crystal & space group & system & method & remark & result \\
\hline
Y4Hf3O12 & P-1 & Y migration by the vacancy mechanism, charge: 3, path: the easiest & ML-HSE06 on a learned potential's paths & - & barrier height for migration 2.75 eV \\
1L-BiOCl on a Ni (100) electrode & - & - & ML-r²SCAN+rVV10 with HSE06 band edges & this method failed a lab check & ΦBn -0.33 eV \\